Crystal, Space group, Theory, Remark, Result
TaGe₂/GaN (000-1) Schottky junction, -, ML-r2SCAN with HSE06 band edges, this method failed a lab check, Schottky barrier height for electrons 0.7 eV
CaTa5IrW2C7, P4/nmm, ML-r²SCAN, -, predicted bandgap energy 0.0 eV
InAs₁₋ₓPₓ (x = 0.9375)/InₓGa₁₋ₓP (x = 0.5) heterojunction (substrate: GaAs(001)), -, ML-HSE06 + spin-orbit coupling, this method failed a lab check, conduction-band edge of In₀.₅Ga₀.₅P above that of InAs₀.₀₆₂₅P₀.₉₃₇₅ 0.4 eV
Tm₂AlBr, P6₃/mmc, ML-PBEsol + spin-orbit coupling, -, electrical resistivity at 300 K 64 μΩ·cm